crystal	space group	theory	remark	result
nitrogen in aluminum at 850 K	-	ML-r2SCAN meta-GGA	-	ΔG_seg (bulk → GB) -0.32 eV
Al3 Fe4 Mo1 Sc7 Si21	#46	ML-r2SCAN meta-GGA	-	elastic shear modulus 90 GPa
amorphous GeAsTe (atomic ratio Ge:As:Te = 8:24:68)	-	ML-r2SCAN+D3	a learned potential made the glass	formation energy E_f 0.11 eV atom⁻¹
Cd1 F6 Ga1 Na1	#12	ML-r2SCAN meta-GGA	-	hole mass 6.0 m_e